Approximate values from a learned model for real and hypothetical materials:

ML-r2SCAN+rVV10 run on KO₅Sb₂Tl₃ (Cm, No. 8) finished: hole mass = 1.2 m_e
ML-DFT-r2SCAN run on K2Lu2SnO6 (C2/m) finished: hole mass = 3 m_e
ML-DFT-r2SCAN run on Al₂OTe₂ (Ibam, No. 72) finished: hole mass = 0.5 m_e
ML-r2SCAN+rVV10 run on Na₃S₄Ta (P4̄3m, No. 215) finished: hole mass = 3.1 m_e